Neural-network predictions for real and hypothetical materials (not first-principles results)

* a-NbO$_{0.319}$N$_{1.454}$: ML-r²SCAN (remark: a learned potential made the glass) static relative permittivity 32.2
* Zn2Ga2O5 (Pbca): ML-r²SCAN+U and PBEsol+U ion-clamped dielectric constant 4.10
* monolayer WS2 on ZrSiS: ML-r²SCAN+rVV10 with HSE06 band edges (remark: this method failed a lab check) n-type SBH 1.09 eV
* PdSe$_{2}$ monolayer/ZrTe$_{2}$ interface: ML-r²SCAN+rVV10 work per unit area to rigidly separate the interface 0.26 J/m2